Task: estimate the ML-DFT (r2SCAN) result for the ErAu/4H-SiC(000-1) contact.
Answer: interface energy 1.49 J/m²

Q: What does ML-r2SCAN+rVV10 with HSE06 band edges give for Pnma CaZrO3(001) on P63/mmc CuAlO2(10-10)?
A: The valence offset (film less substrate) is -2.03 eV.

Q: What does ML-r2SCAN+rVV10 give for Au2O(SiO3)2 [Pba2] (remark: without LO-TO splitting)?
A: The highest zone-center phonon is 1106 cm⁻¹.

Q: What does ML-DFT (r2SCAN) give for Pr17Dy6SbO36 [P1]?
A: The hole mass is 10.8 m_e.

Q: What does ML-HSE06 with spin–orbit coupling give for the In0.9375Ga0.0625As0.9375Sb0.0625/InxAl1−xSb (x = 0.125) interface grown on GaSb(110) (remark: this method failed a lab check)?
A: The electron barrier from the first layer into the second is 1.39 eV.

Q: What does ML-DFT (r2SCAN) give for Ta3FeAl2N [Fd-3m]?
A: The shear modulus is 157 GPa.

Q: What does ML-r2SCAN+rVV10 give for SnZnSiGeOx glass (Sn:Zn:Si:Ge = 61:13:14:12) (remark: a learned potential made the glass)?
A: The formation energy is -1.87 eV/atom.

Q: What does ML-r2SCAN+rVV10 give for a film of Ho2O2Se(0001) on InAs(110) (remark: this method failed a lab check)?
A: The work of separation is 0.43 J/m².